Rough figures, taken from calculations and perturbed at random.

For the conduction-band offset (BiClTe minus HfNCl) for a BiClTe/HfNCl heterobilayer, the approximate r2SCAN+rVV10 with HSE06 band edges value is about -0.08 eV.
Q: What is the approximate r2SCAN energy of the highest saddle point for an impurity jump for F migration by the vacancy mechanism in GeO2 (P42/mnm, rutile, on O's site, paired with a vacancy of O, charge +1)? A: about 4.2 eV.
For a vacancy of O next to a vacancy of O in monoclinic HfO2 (P21/c), the approximate HSE06 (+/2+) defect level below the bottom of the conduction band is 2.85 eV.
Estimated energy change on segregation from the bulk for substitutional B on Si site 12 (4 Ti and 4 Si neighbors) in the film of the amorphous Ti0.33Si0.67/Si contact (sample 1) (approximate HSE06+SOC): about -0.90 eV.
For In in Ta at 450 K, the ΔE_seg (deepest site) expected from approximate r2SCAN is about -0.46 eV.
For the n-type barrier height of V on Si(001), approximate r2SCAN with HSE06 band edges yields about 0.28 eV.
